# Properties predicted by machine learning for possibly hypothetical materials (not calculations)

crystal	symmetry	case	method	remark	result
hexagonal La₂ZnNi₄Sb₂As	P-6m2	-	ML-DFT-r2SCAN	-	bulk modulus 109 GPa
monoclinic Ba₂Cu₂ThS₅ (barium copper thorium sulfide)	C2/m	-	ML-r²SCAN+rVV10	-	mean electron mass 0.61 electron masses
trigonal YCo₃N₃ (yttrium cobalt nitride)	P-31m	-	ML-DFT-r2SCAN	without LO-TO splitting	top optical phonon 678 cm⁻¹
monoclinic intermetallic YIn₆Ga	C2/m	-	ML-DFT-r2SCAN	-	bulk modulus 50.4 GPa
triclinic Mn₃NiPHO₇	P1	-	ML-r²SCAN+U	-	hole mass 10.3 m_e
Ga₀.₀₆₂₅Al₀.₉₃₇₅Sb/InAs heterojunction, (001) orientation, at the in-plane lattice constant of In₀.₂₅Al₀.₇₅Sb	-	-	ML-HSE06 + spin-orbit coupling	this method failed a lab check	hole barrier from the first layer into the second 0.08 eV
cubic intermetallic La₂PdPb₆	Fm-3m	-	ML-DFT-r2SCAN	-	bulk modulus 55 GPa
cubic wolfram	Im-3m	Sr at infinite dilution	ML-DFT-r2SCAN	-	heat of solution from its element 6.27 eV
tetragonal Ca₃AgSbPd₅Rh	P4/mmm	-	ML-DFT-r2SCAN	-	energy of formation -0.56 eV per atom
ZrVSi in contact with diamond(111)	-	-	ML-DFT-r2SCAN	-	interface energy 2.94 J/m²
trigonal MgTi₈BeN₄ (magnesium titanium beryllium nitride)	P-31m	-	ML-DFT-r2SCAN	-	energy of formation -1.18 eV per atom
cubic trisodium trithioarsenite	P2₁3	-	ML-G0W0 with spin-orbit coupling	-	estimated band gap 4.27 eV